Surrogate-model predictions

monoclinic HfO2 (space group P2_1/c), Y–Si defect pair (Y(Hf)–Si(O))
functional: ML-predicted HSE06
binding energy E_b (energy cost of separating the pair) for n-type limit, E_F = E_c: -0.48 eV

InP (space group F-43m), Cr migration by the interstitial mechanism, zinc-blende, charge 0
functional: ML-predicted r2SCAN
migration barrier: 0.75 eV

AlN, Br interstitial migration, +3 charge state
functional: ML-r2SCAN
migration barrier: 1.93 eV

fluorite-type CaF2, S–vacancy pair moving on the F sublattice, +2 charge state
functional: surrogate HSE06
migration barrier: 1.71 eV

ZnO (space group P63mc), As migration by the vacancy mechanism, wurtzite, on O's site, paired with a vacancy of O, charge -1
functional: estimated r2SCAN
migration barrier: 2.77 eV

2H-WS2 (space group P6_3/mmc), Mo–B defect pair (Mo(W)–B(W))
functional: ML-predicted HSE06
binding energy E_b (energy cost of separating the pair) for B(W)^{0} + Mo(W)^{0} → (B(W)-Mo(W))^{0}: 0.01 eV

GaN, Na–Ge defect pair (Na(Ga)–Ge(Ga))
functional: estimated HSE06
remark: shallow levels aren't counted
trap level E_t − E_v (+/0): 0.24 eV

2H-WSe2, W–Ag defect pair (W(i)–Ag(W))
functional: ML-HSE06
binding energy E_b (energy cost of separating the pair) for Ag(W)^{2-} + W(i)^{+} → (Ag(W)-W(i))^{-}: 2.49 eV

β-Si3N4, Be–Ti defect pair (Be(i)–Ti(Si))
functional: ML-estimated HSE06
remark: shallow levels aren't counted
trap level E_t − E_v (2+/+): 1.93 eV

4H-SiC (space group P63mc), Bi on C's site next to Ge on Si's site
functional: ML-predicted HSE06
binding energy E_b (energy cost of separating the pair) for n-type limit, E_F = E_c: -0.03 eV

beta-Ga2O3, Cl–Br defect pair (Cl(O)–Br(O))
functional: ML-predicted HSE06
binding energy E_b (energy cost of separating the pair) for neutral defects: -0.29 eV

ZnTe, Co interstitial migration, +2 charge state
functional: ML-r2SCAN
migration barrier: 0.45 eV

LaAlO3 (space group R-3c), Mo migration by the interstitial mechanism, rhombohedral, charge +4
functional: ML-estimated HSE06
migration barrier: 2.82 eV

zinc-blende SiGe (space group F-43m), Ca on Si's site next to interstitial N, an ordered alloy
functional: ML-estimated HSE06
binding energy E_b (energy cost of separating the pair) for Ca(Si)^{0} + N(i)^{0} → (Ca(Si)-N(i))^{0}: 0.95 eV

θ-Al2O3, Ta interstitial migration, +2 charge state
functional: ML-r2SCAN
migration barrier: 1.31 eV

h-BN (space group P63/mmc), P on N's site next to Y on B's site
functional: ML-HSE06
binding energy E_b (energy cost of separating the pair) for P(N)^{0} + Y(B)^{-} + e⁻ → (P(N)-Y(B))^{2-}: 1.29 eV

alpha-quartz SiO2, complex formed by a vanadium interstitial and a substitutional Zr impurity at the Si site
functional: surrogate HSE06
binding energy E_b (energy cost of separating the pair) for Zr(Si)^{0} + vanadium(i)^{-} → (Zr(Si)-vanadium(i))^{-}: 1.11 eV

diamond-cubic C, Ru interstitial migration, +1 charge state
functional: surrogate r2SCAN
migration barrier: 3.27 eV

cubic Sc2O3, O–La defect pair (O(i)–La(Sc))
functional: surrogate HSE06
binding energy E_b (energy cost of separating the pair) for La(Sc)^{0} + O(i)^{2-} → (La(Sc)-O(i))^{2-}: 0.48 eV

CuAu-I ordered InGaAs2 (space group P-4m2), Ti on In's site next to interstitial Fe, an ordered alloy
functional: estimated HSE06
binding energy E_b (energy cost of separating the pair) for neutral defects: 0.09 eV

monoclinic ZrO2, B–Al defect pair (B(Zr)–Al(Zr))
functional: surrogate HSE06
remark: shallow levels aren't counted
trap level E_t − E_v (+/0): 0.73 eV

alpha-quartz GeO2, Zr–C defect pair (Zr(Ge)–C(O))
functional: estimated HSE06
binding energy E_b (energy cost of separating the pair) for C(O)^{-} + Zr(Ge)^{0} → (C(O)-Zr(Ge))^{-}: 0.01 eV

ordered ferroelectric HfZrO4, N interstitial migration, -1 charge state
functional: surrogate r2SCAN
migration barrier: 0.91 eV

Si, Au–Au defect pair (Au(Si)–Au(Si))
functional: ML-predicted HSE06
binding energy E_b (energy cost of separating the pair) for neutral defects: 1.57 eV